# Neural-network predictions for possibly hypothetical materials (not simulated directly)

Formula & Space group & Method & Bulk modulus B$_0$ [GPa] \\
\hline
Ca$_6$Sc$_2$ZnCu$_8$Au$_3$ & P3, #143 & ML-DFT-r2SCAN & 59 \\